Estimates from a network trained on simulations for materials that may not exist (not calculations)

Calculations on Sr4Si2BiAs6 (P-6m2, hexagonal) with ML-r²SCAN+rVV10 yield a maximum plasma energy ħω_p of 3.5 eV.
With ML-r²SCAN, we obtain for AlHf3Cu12 (P4/mmm) a maximum plasma energy ħω_p of 4.6 eV.
Calculations on HfPd5Ga2 (I4/mmm, tetragonal) with ML-r²SCAN yield a maximum plasma energy ħω_p of 3.9 eV.
Calculations on Ca2Zn3Sn2 (Amm2, orthorhombic) with ML-r²SCAN yield a maximum plasma energy ħω_p of 4.5 eV.
With ML-r²SCAN, we obtain for SrPtSn3 (Cmmm, orthorhombic) a maximum plasma energy ħω_p of 4.9 eV.
With ML-r²SCAN, we obtain for La2Zn5InAs6Ir9 (P2/m) a maximum plasma energy ħω_p of 3.2 eV.
Calculations on Sr3YTa8Ni2Cl6 (R3m) with ML-r²SCAN yield a maximum plasma energy ħω_p of 2.2 eV.
Calculations on Ir4Pd9Pt3Se32 (Amm2, orthorhombic) with ML-r²SCAN+rVV10 yield a maximum plasma energy ħω_p of 2.1 eV.
Calculations on RhPd2Ag (P6_3/mmc, hexagonal) with ML-r²SCAN yield a maximum plasma energy ħω_p of 6.0 eV.
With ML-r²SCAN, we obtain for Ti4RhPt (C2/c, monoclinic) a maximum plasma energy ħω_p of 3.0 eV.
Calculations on Ca4ZnAgAu12 (C2/m) with ML-r²SCAN yield a maximum plasma energy ħω_p of 4.9 eV.
Calculations on TiAl3Sn (Cmcm, orthorhombic) with ML-r²SCAN yield a maximum plasma energy ħω_p of 4.5 eV.
Calculations on HfMn2C2 (P-1) with ML-r²SCAN yield a maximum plasma energy ħω_p of 3.4 eV.
Calculations on Ac4Ga2P (I4/mmm) with ML-r²SCAN yield a maximum plasma energy ħω_p of 2.5 eV.
Calculations on Pd3Te2 (R32) with ML-r²SCAN yield a maximum plasma energy ħω_p of 4.0 eV.
With ML-r²SCAN, we obtain for Ti12Zn3Pt (P4/mmm, tetragonal) a maximum plasma energy ħω_p of 2.2 eV.
With ML-r²SCAN, we obtain for Ti2Nb3Sn2 (C2/m, monoclinic) a maximum plasma energy ħω_p of 2.9 eV.
Calculations on YbCu2GeAl (I4mm) with ML-r²SCAN yield a maximum plasma energy ħω_p of 5.5 eV.
Calculations on Rh7CuP2 (I4/mmm) with ML-r²SCAN yield a maximum plasma energy ħω_p of 4.4 eV.
With ML-r²SCAN, we obtain for YFeRuSi2 (I-4m2, tetragonal) a maximum plasma energy ħω_p of 2.9 eV.
Calculations on Ba2V3Zn2In2Fe (R3m) with ML-r²SCAN yield a maximum plasma energy ħω_p of 2.0 eV.
With ML-r²SCAN, we obtain for Ca4NiCoP2 (Pm, monoclinic) a maximum plasma energy ħω_p of 2.3 eV.
With ML-r²SCAN, we obtain for NaTa2Se4 (Imm2, orthorhombic) a maximum plasma energy ħω_p of 2.8 eV.
With ML-r²SCAN, we obtain for Zr2NiGa8 (P4/mmm, tetragonal) a maximum plasma energy ħω_p of 5.5 eV.
With ML-r²SCAN, we obtain for Al3MgN (Pmmm, orthorhombic) a maximum plasma energy ħω_p of 7.2 eV.
Calculations on SrSb2InO6 (R3) with ML-r²SCAN yield a maximum plasma energy ħω_p of 1.9 eV.
With ML-r²SCAN, we obtain for BaPdSi (R-3m, rhombohedral) a maximum plasma energy ħω_p of 4.4 eV.
Calculations on ScHf2AlMn8 (R3m, rhombohedral) with ML-r²SCAN yield a maximum plasma energy ħω_p of 1.7 eV.
With ML-r²SCAN+rVV10, we obtain for Ta2Fe2TeSe3 (Cm) a maximum plasma energy ħω_p of 1.3 eV.
Calculations on YSr2Ag (Pmm2) with ML-r²SCAN yield a maximum plasma energy ħω_p of 2.6 eV.
With ML-r²SCAN, we obtain for Eu3Pt4Ga2 (C2/m, monoclinic) a maximum plasma energy ħω_p of 3.3 eV.
With ML-r²SCAN, we obtain for Sc5ZrCu4 (I212121) a maximum plasma energy ħω_p of 3.6 eV.